Machine-learning estimates, not calculations

Formula & Method & Remark & Work of separation [J/m^2] \\
\hline
hexagonal YGa$_2$(0001)/rhombohedral MoB$_2$(10$\bar{1}$1) interface & ML-predicted r2SCAN+rVV10 & - & 3.55 \\
413 MAX phase AlTi$_4$N$_3$(0001)/rhombohedral SrCN$_2$(01$\bar{1}$2) interface & ML-predicted r2SCAN+rVV10 & this method failed a lab check: work of separation & 1.27 \\